These calculated values have been blurred a little, so none is exact.

The approximate r2SCAN+rVV10 with HSE06 band edges data give the valence offset (film less substrate) for monoclinic Ga2O3(100) deposited on tetragonal SnO2(101) as 0.09 eV.
Going by approximate r2SCAN (Ansatz, unrelaxed), the segregation energy from the bulk for P for Si in plane 4 (site 1, with 1 Ge and 3 Si as neighbours) at a contact of amorphous Ti0.50(Si,Ge)0.50 on Si0.5Ge0.5, sample 4 should be about -0.33 eV.
For cubic NdHg(100) on a monoclinic Li3TaO4(001) substrate (remark: this method failed a lab check: a barrier's change between two metals on one substrate; 4f levels left out), we find the approximate r2SCAN+rVV10 with HSE06 band edges hole barrier to be 5.0 eV.
The predicted segregation energy (from the interior of Al0.25Ga0.75As) for the Te-on-As substitutional defect at the interface of Al0.25Ga0.75As on (001)-oriented GaAs (1.56·10¹⁴ at./cm²), using approximate hybrid DFT (HSE06), is 0.01 eV.
Q: What is the approximate hybrid DFT (HSE06) transition level below conduction band (+1/-1) for N on As's site next to Si on Ga's site in zinc-blende GaAs (F-43m)? A: about 0.4 eV.
The approximate DFT (r2SCAN) prediction for the segregation energy (from the interior of In0.5Al0.5As) of nitrogen substituted for arsenic or phosphorus at the interface between In0.5Al0.5As and the InP(001) substrate (0.72·10¹⁴ at./cm²) is 0.2 eV.
For a complex of germanium replacing gallium and a fluorine interstitial defect in alpha-gallium(III) nitride, the transition level above valence band (+2/0) expected from approximate DFT (r2SCAN) is -0.5 eV.
Method: approximate r2SCAN+rVV10; property: work of separation; structure: a cubic Li(100)/cubic Na2Se(111) stack (remark: this method failed a lab check: work of separation); value: about 0.62 J/m².
Density functional theory with approximate DFT (r2SCAN) puts the partition energy (inside GaAs less inside Ge) for Cu_i at the GaAs/Ge(110) heterointerface (1.46·10¹⁴ at./cm²) (remark: another sort of site lies lower) at about 0.0 eV.
